Calculated results with some random noise added

## α-Al2O3, H at an interstitial site adjacent to interstitial O
approximate HSE results
(2+/1+) thermodynamic transition level above the valence band edge: 0.59 eV